All values below are estimates from a machine-learned model of what the named method would give, not calculations or measurements. Some random noise has been added.

The complex binding energy for neutral pair from neutral constituents (positive = bound) for Ge on Ga's site next to Si on N's site in wurtzite GaN (P63mc), according to ML-estimated HSE06 hybrid DFT, is 3.1 eV.
This section concerns one Pd atom in an interstitial position at the plane of contact between ScIr2 (relaxed from COD 2310175) and Ge (111) (remark: an idealized interface), whose segregation energy per dopant atom in ML-estimated r2SCAN meta-GGA is -2.7 eV.
For Mg on Si's site next to Nb on Si's site in zinc-blende SiGe (F-43m, an ordered alloy), ML-estimated HSE06 hybrid DFT gives the pairing energy (> 0 is attractive) for neutral pair from neutral constituents as 1.5 eV.
Question: For the In (101)/B-terminated Mo2B (001) (CuAl2 structure) interface with C impurities at 2.2e14 cm⁻² (remark: not checked against measurements), what is the film-substrate work of separation (including relaxation, with the impurity remaining on the surface where it is more stable) in ML-estimated r2SCAN meta-GGA? Answer: about 1.47 J/m^2.
Using ML-estimated HSE06 hybrid DFT, we find that the binding energy (positive if they attract) (between neutral defects) for a defect pair of Li on the Si site and an interstitial Nb atom in zinc blende SiGe (F-43m, No. 216, an ordered alloy) is about 2.7 eV.
